Estimated by a model fitted to DFT

4H-SiC (P63mc), complex of a Pd atom occupying a C site and a Li interstitial; estimated HSE06; binding energy at E_F = mid-gap: 0.88 eV
bulk 2H-WSe2, 1NN complex of the Ni_i defect with the Mo-on-W substitution; ML-predicted HSE06 (remark: shallow levels aren't counted); E(+1/0) − E_VBM: 0.79 eV
silicon, complex of Sb on the Si site and a Cr atom at an interstitial site; surrogate HSE06; fixed-charge binding energy for Sb_Si(+1) + Cr_i(+1) → Sb_Si–Cr_i(+2): -0.36 eV
Hf0.5Zr0.5O2 in hafnia's polar orthorhombic form, with Hf and Zr in alternate (001) planes, substitutional Al on the Zr site and one Si atom in place of a host Zr atom side by side; ML-estimated HSE06; stabilization energy of the pair in Al_Zr(-1) + Si_Zr(-2) → Al_Zr–Si_Zr(-3): 0.26 eV